Values estimated by a neural network (not simulated directly):

Within ML-r2SCAN meta-GGA, Zr<sub>3</sub>TaC (space group Pm-3m) is found to have a colour CIELAB (L*) of 75.9.
Within ML-r2SCAN meta-GGA, Zr<sub>6</sub>ReZn<sub>5</sub> (space group Cmmm) is found to have a colour CIELAB (L*) of 79.0.
Within ML-r2SCAN meta-GGA, WTc<sub>2</sub>Ru<sub>5</sub> (space group Amm2) is found to have a colour CIELAB (L*) of 84.4.
La<sub>6</sub>Co<sub>27</sub>Si<sub>2</sub>Se<sub>3</sub>S<sub>25</sub> (space group C2/m) was studied in ML-r2SCAN+rVV10, where its colour CIELAB (L*) equals 72.1.
Within ML-r2SCAN meta-GGA, BaMg<sub>4</sub>Al<sub>8</sub> (space group I4/mmm) is found to have a colour CIELAB (L*) of 89.6.
La<sub>4</sub>Pd<sub>12</sub>In (space group Im-3m) was studied in ML-r2SCAN meta-GGA, where its colour CIELAB (L*) equals 75.0.
Within ML-r2SCAN meta-GGA, YIrCo4 (space group P-6m2) is found to have a colour CIELAB (L*) of 81.6.
Within ML-r2SCAN meta-GGA, DyPdP (space group Pnma) is found to have a colour CIELAB (L*) of 73.6.
Within ML-r2SCAN meta-GGA, NiGaO<sub>2</sub> (space group I-42d) is found to have a colour CIELAB (L*) of 41.4.
Within ML-r2SCAN meta-GGA, La<sub>2</sub>Au<sub>4</sub>YPt<sub>3</sub> (space group P-4m2) is found to have a colour CIELAB (L*) of 73.0.
Y<sub>3</sub>Rh<sub>2</sub>Pd<sub>9</sub> (space group Immm) was studied in ML-r2SCAN meta-GGA, where its colour CIELAB (L*) equals 79.3.
Within ML-r2SCAN meta-GGA, Co<sub>26</sub>Cu<sub>3</sub>Ni<sub>3</sub>W<sub>2</sub> (space group I-4m2) is found to have a colour CIELAB (L*) of 83.2.
Within ML-r2SCAN meta-GGA, LuNi2 (space group Fd-3m) is found to have a colour CIELAB (L*) of 82.4.
ScV<sub>2</sub>Ag (space group P4/mmm) was studied in ML-r2SCAN meta-GGA, where its colour CIELAB (L*) equals 78.2.
SrAu<sub>2</sub>Ga<sub>5</sub> (space group Immm) was studied in ML-r2SCAN meta-GGA, where its colour CIELAB (L*) equals 86.4.
La<sub>6</sub>Ge<sub>2</sub>Si (space group Immm) was studied in ML-r2SCAN meta-GGA, where its colour CIELAB (L*) equals 78.6.
IrPt<sub>2</sub>Zn (space group P4/mmm) was studied in ML-r2SCAN meta-GGA, where its colour CIELAB (L*) equals 85.6.
Within ML-r2SCAN+rVV10, Ba<sub>8</sub>AsN<sub>4</sub> (space group C2) is found to have a colour CIELAB (L*) of 59.6.
Within ML-r2SCAN meta-GGA, MoWGe (space group Imm2) is found to have a colour CIELAB (L*) of 78.7.
YTi2Rh2Al3 (space group P4/nmm) was studied in ML-r2SCAN meta-GGA, where its colour CIELAB (L*) equals 78.3.
CuIn2Te4 (space group C2/m) was studied in ML-r2SCAN+rVV10, where its colour CIELAB (L*) equals 67.1.
Y2Ni6Ga (space group C2/m) was studied in ML-r2SCAN meta-GGA, where its colour CIELAB (L*) equals 81.2.
Within ML-r2SCAN meta-GGA, BaSrCa<sub>2</sub>Ir (space group P4/mmm) is found to have a colour CIELAB (L*) of 73.2.
Y<sub>13</sub>Si<sub>2</sub>Ni<sub>3</sub>Pd<sub>10</sub>Pt (space group R3m) was studied in ML-r2SCAN meta-GGA, where its colour CIELAB (L*) equals 76.1.